1. YZnInTe3 (Cmcm): ML-r2SCAN and r2SCAN+rVV10 ε_∞ 9.9
2. AsSe2S (P1): ML-r2SCAN and r2SCAN+rVV10 ε_∞ 6.12
3. BeGeAs2 (Pmc21): ML-r2SCAN meta-GGA high-frequency dielectric constant ε_∞ (r2SCAN) 11.3
4. Co3Si7HN10 (P2): ML-HSE06 hybrid DFT ε_∞ 4.89
5. ordered MnSe0.25S0.75 (P-4m2): ML-r2SCAN meta-GGA ε_∞ 5.63
6. scandium disilicate (C2/m): ML-HSE06 hybrid DFT ε_∞ 3.14
7. AsON (I212121): ML-r2SCAN meta-GGA high-frequency dielectric constant ε_∞ (r2SCAN) 3.78
8. gadolinium cuprate (Cmce): ML-HSE06 hybrid DFT ε_∞ 4.68
9. spinel ZnSc2Se4: ML-r2SCAN meta-GGA high-frequency dielectric constant ε_∞ (r2SCAN) 7.97
10. KTiF6 (P-1): ML-r2SCAN+U and HSE06 ε_∞ 2.23
11. KCuFeF6 (P-31c): ML-r2SCAN+U and HSE06 ε_∞ 2.08
12. Rb7Cd5GaGe3O16 (P1): ML-r2SCAN meta-GGA high-frequency dielectric constant ε_∞ (r2SCAN) 3.11
13. Al2GeF8 (C2/m): ML-HSE06 hybrid DFT ε_∞ 2.34
14. RbSbTa2O8 (C2/c): ML-r2SCAN meta-GGA high-frequency dielectric constant ε_∞ (r2SCAN) 3.94
15. Fr3Rb3Fe2F10 (I4/mcm): ML-HSE06 hybrid DFT ε_∞ 2.32
16. C13H13CuN3O3 (P21): ML-HSE06 hybrid DFT ε_∞ 2.86
17. RbBaBiF6 (P-6): ML-r2SCAN+U and HSE06 ε_∞ 2.60
18. Hf6Hg9TeS21 (I4/mmm): ML-HSE06 hybrid DFT ε_∞ 7.47
19. Rb2C3O3N3H (Cmcm): ML-HSE06 hybrid DFT ε_∞ 2.51
20. RbCeMg3H10 (R-3m): ML-r2SCAN meta-GGA high-frequency dielectric constant ε_∞ (r2SCAN) 3.87
21. AgCu2O2 (Pnma): ML-HSE06 hybrid DFT ε_∞ 6.42
22. Ba3In(GaO3)3 (R-3): ML-HSE06 hybrid DFT ε_∞ 3.41
23. MgCd3Sb8Lu2Br16 (P3m1): ML-r2SCAN meta-GGA high-frequency dielectric constant ε_∞ (r2SCAN) 5.24
24. SmPS4 (P21/c): ML-HSE06 hybrid DFT ε_∞ 5.10